Estimates, from a fitted model

Columns: ML-estimated χ [electronvolts]; ML-estimated linear expansion coefficient [ppm/K]; ML-estimated band gap [eV]; ML-estimated volume per atom [Å³]
tetragonal OSe (P42/mbc, #135), 4.2 29.6 3.10 18.59
cubic Cl3PbRb (Pm-3m, #221), 3.0 26.0 3.22 33.9
CdLaS7Y3, 3.8 11.4 2.23 23.0
Al4Ho2S9, 3.9 10.6 3.16 20.3
CF5O2SiBr3, 4.2 30.2 3.20 19.03
cubic Cl3CsPd (Pm-3m, #221), 4.6 28.0 2.01 27.8
BrCl12Hg3K7, 3.1 36.4 3.80 30.1
HN3PbSZr2, 3.7 9.2 1.99 15.07
CH5N2SnCl3, 3.4 28.0 3.42 15.35
Br8Li2Rb2W, 3.5 32.2 1.71 30.8
F4Se, 3.7 35.9 5.94 15.68
Br4C6CdHg4N6O6, 3.5 21.0 3.54 19.52
Br4ClITe, 4.7 37.6 1.85 36.3